Properties predicted by machine learning.

ML-r2SCAN+rVV10 run on AgZn2GaSe4 in I-42m, at 300 K finished: isotopically pure lattice thermal conductivity = 3.07 W/(m·K)
ML-r2SCAN run on aluminum gallium phosphide (Al3GaP4) in Cm, temperature: 300 finished: isotopically pure average lattice thermal conductivity at 300 K (r2SCAN, BTE) = 51 W/(m·K)